Machine-learning estimates, not calculations

Crystal; Functional; Remark; Work of separation [J/m²]
Pmn21 TaIrTe4(001) on Fm-3m Ir(110); estimated r2SCAN+rVV10; -; 1.9
tetragonal YSi2(101) on top of orthorhombic CaTiO3(010); estimated r2SCAN+rVV10; this method failed a lab check: work of separation; 1.7
Ir(001)/C-ended Ti3AlC(001) (antiperovskite type); estimated r2SCAN+rVV10; this method has passed no lab check, and failed one on pairs that react; 5.3
Pm-3m LuPd(110) on R-3c AlF3(0001); estimated r2SCAN+rVV10; this method failed a lab check: work of separation; 1.6
Pnma IrGe(101) on P63/mcm Ti5Si3(10-11); estimated r2SCAN+rVV10; -; 4.2
CoAl(110)/LaGaO3(120) (orthorhombic perovskite type); estimated r2SCAN+rVV10; this method failed a lab check: a work of adhesion's change between two substrates; 1.3
cubic ZnS(111)B on top of cubic ScN(100); estimated r2SCAN+rVV10; -; 0.9
AlB2-type ThNi2(0001) on top of tetragonal CsN3(110); estimated r2SCAN+rVV10; this method failed a lab check: work of separation; 0.3
cubic Ca(111) on top of trigonal TiSe2(0001); estimated r2SCAN+rVV10; -; 2
hexagonal AlB2(0001) on top of cubic HfB12(111); estimated r2SCAN+rVV10; -; 4.9
cubic ZnSe2(100) on top of tetragonal MgF2(110); estimated r2SCAN+rVV10; -; 0.4
orthorhombic CaZrO3(100) on top of cubic Li3Sb(110); estimated r2SCAN+rVV10; -; 1.1